Estimated by a model fitted to DFT

Task: estimate the surrogate r²SCAN+rVV10 result for Im-3m Fe(110) on I4/mcm Ba3SiO5(001) (remark: this method failed a lab check: work of separation).
Answer: work of separation per unit area 1.27 J/m^2